{"formula": "Sr7Bi2S10", "sg": "C2", "xc": "ML-HSE06", "estimated band-gap energy [eV]": 2.54}
{"formula": "In3AlSb4", "sg": "P-43m", "xc": "ML-GW (G₀W₀@r²SCAN)", "estimated band-gap energy [eV]": 0.87}
{"formula": "InCeF4", "sg": "C2/c", "xc": "ML-HSE06", "estimated band-gap energy [eV]": 3.24}
{"formula": "Ca3Si2Se3O13", "sg": "P1, triclinic", "xc": "ML-HSE06", "estimated band-gap energy [eV]": 5.44}